Estimated by a model fitted to DFT

We ran surrogate HSE06 on Cl on C's site next to Ga on C's site in 4H-SiC and found that its stabilization energy of the pair in Cl_C(+1) + Ga_C(-1) → Cl_C–Ga_C(0) is 0.81 eV.